Surrogate-model predictions

Pnma MoGe2(101) on P6/mmm ThNi2(0001) was studied in ML-r2SCAN+rVV10, where its interfacial work of separation equals 3.9 J/m². Within ML-r2SCAN+rVV10, Pnma PtSi(101) on top of Pnma BiCuS2(001) (remark: this method failed a lab check: work of separation) is found to have an interfacial work of separation of 1.1 J/m².